Estimates for ideal, clean interfaces

1. Bi (01-12) [R-3m]/GeAsSe (001) [Pnna]: estimated r²SCAN+rVV10 (remark: this method failed a lab check: work of separation) work of separation 0.27 J m⁻²
2. Mo3Si (100) [Pm-3n]/V3S (110) [I-42m]: estimated r²SCAN+rVV10 work of separation 3.73 J m⁻²
3. YB2 (10-11) [P6/mmm]/NbP (001) [I4_1md]: estimated r²SCAN+rVV10 work of separation 3.52 J m⁻²
4. ThSe (100) [Fm-3m]/Ag (111) [Fm-3m]: estimated r²SCAN+rVV10 work of separation 1.36 J m⁻²